Machine-learning estimates, not calculations

compound  method  remark  ideal work of separation [J m⁻²]
HfH₂(101)/SrS₂(112) interface  ML-r²SCAN+rVV10  this method failed a lab check: work of separation  1.31
P63/mmc Ti(0001) on Immm Nb3B4(101)  ML-r²SCAN+rVV10  -  5.62
Nb₂GaC(0001)/MgS(100) interface  ML-r²SCAN+rVV10  this method failed a lab check: work of separation  1.93
Cmc21 Si2N2O(110) on P-1 Ca2V2O7(100)  ML-r²SCAN+rVV10  -  1.96
HfTe₃(001)/PbZrO₃(001) interface  ML-r²SCAN+rVV10  this method failed a lab check: work of separation  0.54
Ti(0001) on S-ended Ti2SC(0001) (211 MAX structure)  ML-r²SCAN+rVV10  this method has passed no lab check, and failed one on pairs that react  3.84
P42/mnm IrO2(110) on Fm-3m PtIn2(110)  ML-r²SCAN+rVV10  -  2.47
PrPt₂(100)/K₂HgO₂(001) interface  ML-r²SCAN+rVV10  this method failed a lab check: work of separation  1.3
Cu(001)/Y₂O₃(110)  ML-r²SCAN+rVV10  this method failed a lab check: a work of adhesion's change between two substrates  1.19
Zr(0001)/BaZrO₃(110) interface  ML-r²SCAN+rVV10  this method failed a lab check: work of separation  2.05
Ga₂AsP(100) [zincblende (110)]/LaTaO₄(001) interface  ML-r²SCAN+rVV10  -  0.87
Nb(100)/SiO₂(101) [I-42d] interface  ML-r²SCAN+rVV10  this method failed a lab check: work of separation  2.65
Fm-3m HfC(100) on P-3m1 MgO2H2(0001)  ML-r²SCAN+rVV10  this method failed a lab check: work of separation  0.6
P4/nmm ThOS(001) on Pbca ZnSb(100)  ML-r²SCAN+rVV10  -  0.33
FeAs₂(010)/Bi₂O₂Se(103) interface  ML-r²SCAN+rVV10  -  0.57
HfTe₂(0001)/TiO(001) interface  ML-r²SCAN+rVV10  -  1.08